ML-DFT-r2SCAN gives the (1 0 1) face of tetragonal Cs2KO6Os (P-42_1m, no. 113) an ionization energy of 3.41 eV.
ML-r2SCAN+rVV10 predicts that the (1-22) surface of Na7In3Se8 (P-1) has an ionization energy of 4.91 eV.
ML-DFT-r2SCAN gives the (10-1) surface of Hg2SO3 (P21/c) an ionization energy of 6.45 eV.
ML-DFT-r2SCAN predicts that the (1 -1 2) face of triclinic TlC3H2Se (P-1, no. 2) has an ionization energy of 4.79 eV.